Estimates, from a fitted model

# ML-estimated band gap [eV]; ML-estimated thermal conductivity [W/(m K)]
Cs2Te0.94Se0.06I2Br4: 1.8, 0.378
Li2Ga0.04In1.96GeS6: 3.4, 2.36
Ni0.75Fe0.25Bi2O4: 2.3, 1.50
AuClSb2Se4: 1.3, 0.61
Ag9As4Rb3S16: 2.2, 0.349
Be0.94Ca0.06Al2O4: 8.8, 19.2
tetragonal Zn0.96Cr0.04F2 (space group P4_2/mnm, No. 136): 7.3, 5.9
calcium ferrite-type strontium scandate: 5.5, 4.40
SrTi0.19Zr0.81O3: 4.1, 3.51
P4Sn3: 0.9, 5.1
Ga0.79In0.21Se: 1.8, 5.4
H7LiPt2Ru: 2.4, 10.5
Zr0.97Hf0.03SSe: 1.4, 5.7
Mn0.99Ti0.01O: 3.8, 7.2
As4S15Sr9: 2.7, 1.27
monoclinic AlBr5N2S2Te (space group P2_1/c, No. 14): 2.4, 0.99